# Neural-network predictions for real and hypothetical materials (not calculations)

Crystal; Symmetry; Case; Method; Remark; Result
Ba₄SiAs₄; P4̄3n; -; ML-r²SCAN+rVV10 shifted to the HSE06 gap; -; refractive index at a wavelength of 589 nm 3.65
Ta₈RePd₅Rh₅Au; P4/mmm; -; ML-r²SCAN; -; ratio of absorption cross-section to particle volume for a small sphere suspended in water at wavelengths of 700 to 1350 nm 4.16 μm²/μm³
La3Ge2Si4; C2/m; -; ML-r²SCAN; -; hydrostatic bulk modulus 75 GPa
RbBiCr2O8; Pnna; -; ML-r²SCAN; -; estimated min. direct gap (incl. SOC) 2.41 eV
amorphous 60SnO₂·20ZrO₂·20SiO₂; -; -; ML-r²SCAN with HSE06's shift; "a learned potential made the glass; this method failed a lab check"; refractive index (633 nm) 1.959
Sr₂Pt₄GaSi₃; P4̄m2; -; ML-r²SCAN; -; interband ε2 averaged over 800–2500 nm 40.1
In₀.₃₁₂₅Ga₀.₆₈₇₅As₀.₃₁₂₅Sb₀.₆₈₇₅–GaAs₁₋ₓSbₓ (x = 0.875) heterointerface, (001) orientation, at the in-plane lattice constant of In₀.₁₂₅Al₀.₈₇₅As; -; -; ML-HSE06 + SOC; -; estimated bandgap of GaAs₀.₁₂₅Sb₀.₈₇₅ 0.598 eV
InGa7Sb8; F-43m; at 300 K; ML-r²SCAN+rVV10; -; heat-carrier mean free path (median) 324 nm
VBe₁₂; I4/mmm; -; ML-r²SCAN; -; reflectance at 650 nm 51.1 %
MoNb₁₂Sb₃; P4/mmm; -; ML-r²SCAN; -; ρ 8.96 g/cm3
La₃Ni₂In₂C₃; P3; -; ML-PBEsol; -; ρ 6.75 g/cm3
Li₈Ga₂S; C2/m; -; ML-r²SCAN; -; electronic density of states at the Fermi level N(EF) 0.194 per eV per atom
BFeCoPt; Pmmm; -; ML-r²SCAN; -; interband contribution to ε2 at 2 eV 23.7
CsSrH₂F; P4/mmm; -; ML-HSE06; -; estimated lowest direct bandgap 3.87 eV
BaGa₂Se₄; P1̄; -; ML-HSE06; -; estimated min. direct gap (incl. SOC) 2.82 eV
Lu₆Zr₄O₁₇; P2/c; -; ML-r²SCAN; -; frequency of the most intense IR-active phonon 340 cm-1
Na₅C₁₆F₃; P321; -; ML-r²SCAN; -; DOS(EF) 0.144 per eV per atom
Ba₂KO₂(OH); Pnma; -; ML-r²SCAN + SOC; -; band gap Eg including spin-orbit coupling (r2SCAN) 3.23 eV
Ra₅Sc₇Zn₂O₈; C2/m; -; ML-r²SCAN; -; reflectance at 650 nm 38.1 %
ThH₄N₃Rb; Pnma; -; ML-r²SCAN+rVV10; -; average elastic wave velocity vm 1.97 km/s
NaAsW2O8; P321; -; ML-r²SCAN+U and HSE06; -; optical polarizability 19.4 Å³ per formula unit
LaZrIn; I4/mmm; -; ML-r²SCAN; -; solar-weighted absorptance of an optically thick sample 43.8 %
CaV₂O(PO₄)₂(001) slab; Pnma; from the bulk band edges; ML-HSE06; -; E_vac − E_CBM 4.40 eV
InSn₂Bi; R3̄c; -; ML-r²SCAN+rVV10; -; interband contribution to ε2 at 3 eV 7.52
Cd₅Se₃SO; C222; -; ML-r²SCAN+rVV10 and r²SCAN; -; highest transverse thin-film piezoelectric coefficient e31,f 0.44 C/m2
Dy2TiO5; Pnma; at 300 K; ML-r²SCAN; -; specific-heat-weighted anharmonic phonon linewidth in percent of frequency 2.07
TiCo₅Ir₁₀Rh₂; I4mm; -; ML-r²SCAN; -; ratio of absorption cross-section to particle volume for a small sphere suspended in water at wavelengths of 700 to 1350 nm 2.17 μm²/μm³
Cr(110)/Ca-terminated CaSnO₃(010); -; -; ML-r²SCAN+rVV10; this method failed a lab check; adhesion work (no more than twice the surface energy of the metal) 1.34 J/m²
Ru₈Cd₃WSe₁₂; P1; -; ML-r²SCAN+rVV10; -; net magnetization 0.001 μB/atom
YRhC₂; P4₁; -; ML-r²SCAN; -; B/G ratio 2.41
NaAlGa₃Ag₃O₈; P1̄; -; ML-r²SCAN; -; average elastic wave velocity vm 2.93 km/s
La₂Rh₆CuB; R3̄m; -; ML-r²SCAN; -; CIE L* 79.9